# Learned estimates of DFT results for materials that may not exist (not calculations)

crystal & symmetry & case & functional & defect formation energy [eV] \\
\hline
NaSr7Ir4Nb4O24 & P1 & neutral O vacancy, O-rich & ML-DFT-r2SCAN & 4.17 \\
Li5SbO & P4/mmm & neutral O vacancy, O-rich & ML-r2SCAN+rVV10 & 6.65 \\
Ce₆Si₄S₁₇ & #2 & neutral S-site vacancy, S-rich & ML-DFT-r2SCAN & 2.57 \\
Ca₃Bi₂Te₆ & #166 & neutral Te-site vacancy, Te-rich & ML-r2SCAN+rVV10 & 2.25 \\
Mn2AlZnB2 & P4/mmm & neutral Mn vacancy, Mn-rich & ML-DFT-r2SCAN & 1.93 \\
Ca3TeS & P21/m & neutral S vacancy, S-rich & ML-DFT-r2SCAN & 5.16 \\
K2Ra8O8(O2) & P1 & neutral O vacancy, O-rich & ML-r2SCAN+rVV10 & 0.67 \\
V₂Ge₂N & #194 & neutral Ge-site vacancy, Ge-rich & ML-DFT-r2SCAN & 0.55 \\
Ca₂TiVO₆ & #14 & neutral O-site vacancy, O-rich & ML-DFT-r2SCAN & 4.38 \\
Zr₃N₄ & #176 & neutral N-site vacancy, N-rich & ML-r2SCAN+D4 & 3.09 \\
Ca₃W₂TeO₁₂ & #13 & neutral O-site vacancy, O-rich & ML-DFT-HSE06 & 1.89 \\
BaRuVO₆ & #149 & neutral Ba-site vacancy, Ba-rich & ML-r2SCAN+rVV10 & 9.41 \\
Ca5MgAg6 & Immm & neutral Mg vacancy, Mg-rich & ML-DFT-r2SCAN & 1.10 \\
GaCu4TeIrO9 & P-4m2 & neutral Te vacancy, Te-rich & ML-DFT-r2SCAN & 2.79 \\
Na₂HfSe₃ & #12 & neutral Na-site vacancy, Na-rich & ML-DFT-r2SCAN & 3.14 \\
LaPd₆Sn₄ & #187 & neutral Sn-site vacancy, Sn-rich & ML-DFT-r2SCAN & 1.77 \\
V₄GaSiN₂ & #187 & neutral N-site vacancy, N-rich & ML-DFT-r2SCAN & 2.64 \\
NdFe₄B₄ & #86 & neutral Nd-site vacancy, Nd-rich & ML-DFT-r2SCAN & 4.22 \\
Er₂GaSi₃ & #194 & neutral Er-site vacancy, Er-rich & ML-DFT-r2SCAN & 3.42 \\
Ag₃Np₆ZnAl₂Te₁₂ & #121 & neutral Np-site vacancy, Np-rich & ML-DFT-r2SCAN & 1.81 \\
MnC3NiAl5 & R3m & neutral Mn vacancy, Mn-rich & ML-DFT-r2SCAN & 1.53 \\
CsAg₇S₄ & #85 & neutral Ag-site vacancy, Ag-rich & ML-r2SCAN+rVV10 & 0.53 \\
ZnSe & #216 & neutral Zn-site vacancy, Zn-rich & ML-r2SCAN+rVV10 & 3.74 \\
AgZr₂F₁₂ & #2 & neutral Zr-site vacancy, Zr-rich & ML-r2SCAN+rVV10 & 16.08 \\